Machine-learning estimates for materials that may not exist.

Calculations on neutral V_Zn in hexagonal Y-Ti-Zn compound YTiZn (P-62m) (Zn-rich) with ML-r2SCAN yield an E_form of 1.90 eV.

With ML-r2SCAN, we obtain for a neutral Cu vacancy in Al5CuAs2Se4S (I212121) (Cu-rich) an E_form of 0.50 eV.

With ML-r2SCAN, we obtain for neutral V_Cu in tetragonal Sc-Ag-Cu compound Sc3AgCu2 (P4/mmm) (Cu-rich) an E_form of 1.15 eV.

With ML-r2SCAN, we obtain for a neutral Ru vacancy in SmRu2Mg (Pmma) (Ru-rich) an E_form of 1.15 eV.

Calculations on a neutral Be vacancy in BeCdSe2 (P-4m2) (Be-rich) with ML-r2SCAN yield an E_form of 3.62 eV.

With ML-r2SCAN+rVV10, we obtain for a neutral Cd vacancy in Cd7Br12 (P2/m) (Cd-rich) an E_form of 0.42 eV.

Calculations on a neutral Sc vacancy in Sc2AgAu4Al (R-3m) (Sc-rich) with ML-r2SCAN yield an E_form of 2.28 eV.

With ML-r2SCAN, we obtain for neutral V_Li in tetragonal KLiGdNbO5 (P4/nmm) (Li-rich) an E_form of 4.78 eV.

With ML-r2SCAN, we obtain for neutral V_As in tetragonal Hf7Ti8As8P8Rh (I4/mmm) (As-rich) an E_form of 1.76 eV.

With ML-r2SCAN, we obtain for neutral V_N in orthorhombic lanthanum zirconium nitride LaZr2N2 (Immm) (N-rich) an E_form of 4.35 eV.

With ML-r2SCAN+rVV10, we obtain for neutral V_S in hexagonal potassium chromium sulfide KCr3S3 (P6_3/m) (S-rich) an E_form of 3.65 eV.

Calculations on a neutral S vacancy in Cd5Se4S (Immm) (S-rich) with ML-r2SCAN yield an E_form of 2.29 eV.

Calculations on neutral V_Pt in orthorhombic Nd-Pt-Sn compound NdPtSn (Pnma) (Pt-rich) with ML-r2SCAN yield an E_form of 2.46 eV.

Calculations on a neutral O vacancy in Y2ZnNbO6 (P42/mmc) (O-rich) with ML-r2SCAN yield an E_form of 5.21 eV.

With ML-r2SCAN+U, we obtain for a neutral O vacancy in RaCaNiWO6 (F-43m) (O-rich) an E_form of 5.55 eV.

Calculations on a neutral Si vacancy in Ge8Si (I4/mmm) (Si-rich) with ML-r2SCAN yield an E_form of 1.86 eV.

Calculations on a neutral Cs vacancy in Cs9Tl4O3 (I23) (Cs-rich) with ML-r2SCAN yield an E_form of 1.01 eV.

With ML-r2SCAN, we obtain for a neutral Sr vacancy in SrCrO4 (Cmcm) (Sr-rich) an E_form of 11.77 eV.

With ML-r2SCAN, we obtain for neutral V_Cu in hexagonal copper titanium antimonide Cu2TiSb (P6_3/mmc) (Cu-rich) an E_form of -0.03 eV.

With ML-r2SCAN+rVV10, we obtain for neutral V_Se in rhombohedral Al3GaRu3PtSe4 (R3m) (Se-rich) an E_form of 3.33 eV.

Calculations on neutral V_F in triclinic zinc platinum fluoride ZnPtF6 (P-1) (F-rich) with ML-r2SCAN yield an E_form of 3.34 eV.

Calculations on neutral V_Hf in monoclinic hafnium oxide HfO2 (P2_1/c) (Hf-rich) with ML-r2SCAN yield an E_form of 15.87 eV.

Calculations on a neutral Sc vacancy in Rb5Sc5In8O21 (P1) (Sc-rich) with ML-r2SCAN yield an E_form of 10.34 eV.

Calculations on neutral V_N in monoclinic magnesium scandium nitride MgSc17N18 (Cm) (N-rich) with ML-r2SCAN yield an E_form of -0.04 eV.